# Properties predicted by machine learning for real and hypothetical materials (not first-principles results)

1. OsPt₂ (Cmcm): ML-r2SCAN+rVV10 rigidity modulus 118 GPa
2. ZrTiGe (Pnma): ML-r2SCAN+rVV10 rigidity modulus 80 GPa
3. Zr3Co2Zn9 (Immm): ML-r²SCAN rigidity modulus 60 GPa
4. TlCuMgSiS₄ (P2₁): ML-r²SCAN rigidity modulus 16.9 GPa
5. SnAsTe₃ (R3m): ML-r2SCAN+rVV10 rigidity modulus 13.3 GPa
6. TaTi₈BeV₇Ir₇Rh₈ (Pmmm): ML-r²SCAN rigidity modulus 105 GPa
7. SrLa₂ThN₄ (Fmm2): ML-r²SCAN rigidity modulus 53 GPa
8. NiOsCl₆ (C2): ML-r2SCAN+rVV10 rigidity modulus 13.6 GPa